# Values estimated by a neural network for known or invented materials (not calculations)

formula, theory, remark, formation energy relative to the pure elements [eV/atom]
non-crystalline Ge₂₆.₄Al₆.₂B₂.₁O₆₅.₃, ML-r²SCAN+rVV10, a learned potential made the glass, -1.98
non-crystalline Hf₂₉.₄Si₇.₇Al₁.₅O₃₀.₇N₃₀.₇, ML-r²SCAN+rVV10, a learned potential made the glass, -2.53
non-crystalline Zr₂₃.₃Mg₁₁.₂Zn₁₀.₃O₂₉.₂N₂₅.₉, ML-r²SCAN+rVV10, a learned potential made the glass, -2.19
"non-crystalline aluminum-gallium-hydrogen (47 at.% Al, 20 at.% Ga and 33 at.% H, ρ = 2.223 g/cm³)", ML-r²SCAN+rVV10, a learned potential made the glass, 0.03